Properties predicted by machine learning for materials that may not exist (not simulated directly).

With ML-r²SCAN+rVV10, we obtain for glassy Zr$_{0.58}$Hf$_{0.42}$O$_{1.714}$N$_{0.19}$ (remark: a learned potential made the glass) a formation energy of -3.46 eV/atom.

With ML-r²SCAN+rVV10, we obtain for glassy (ZrO$_{2}$)$_{0.655}$(La$_{2}$O$_{3}$)$_{0.17}$(TiO$_{2}$)$_{0.175}$ (remark: a learned potential made the glass) a formation energy of -3.67 eV/atom.